# Predictions of a model fitted to DFT for possibly hypothetical materials

* rhombohedral rubidium sodium gallium fluoride (RbNa2Ga3F12) (No. 166): ML-r²SCAN hole mass 17.3 m_e
* monoclinic potassium yttrium molybdenum oxide (KYMo2O8) (No. 15): ML-r²SCAN hole mass 4.3 m_e